Machine-learning estimates, not calculations

Compound & Functional & Work of separation [J/m²] \\
\hline
Pca21 ZrO2(110) on Pnma YAlO3(001) & ML-predicted r2SCAN+rVV10 & 2.43 \\